Surrogate-model predictions

CuTe(001) (Pmmn) on top of CuAl(10-1) (C2/m) by ML-estimated r2SCAN+rVV10 => work of separation 0.9 J/m2
K<sub>2</sub>Se<sub>3</sub>(110) (Cmc2<sub>1</sub>) on top of NiF<sub>2</sub>(100) (P4<sub>2</sub>/mnm) by ML-estimated r2SCAN+rVV10 => work of separation 0.5 J/m2
MoC(11-20) (P-6m2) on top of PtIn<sub>2</sub>(110) (Fm-3m) by ML-estimated r2SCAN+rVV10 => work of separation 2.4 J/m2
P63/mmc Nb2AlC(0001) on Cmc21 HfGeTe4(010) by ML-estimated r2SCAN+rVV10 (remark: this method failed a lab check: work of separation) => work of separation 2.6 J/m2
Cu(111) (Fm-3m) on top of BaZrO<sub>3</sub>(110) (Pm-3m) by ML-estimated r2SCAN+rVV10 (remark: this method failed a lab check: work of separation) => work of separation 1.1 J/m2
P63/mcm Hf5Ge3(10-10) on I-42d ZnSnP2(110) by ML-estimated r2SCAN+rVV10 (remark: this method failed a lab check: work of separation) => work of separation 2.8 J/m2
NdSe(100) (Fm-3m) on top of BaSnO<sub>3</sub>(110) (Pm-3m) by ML-estimated r2SCAN+rVV10 (remark: this method failed a lab check: work of separation) => work of separation 2.2 J/m2
YN(100) (Fm-3m) on top of Na<sub>3</sub>OCl(110) (Pm-3m) by ML-estimated r2SCAN+rVV10 => work of separation 0.8 J/m2